Machine-learning estimates, not calculations

According to ML-predicted HSE06, a complex of a V_Hf vacancy and a V_Hf vacancy in polar orthorhombic HfO2 has a neutral-state association energy of 1.51 eV.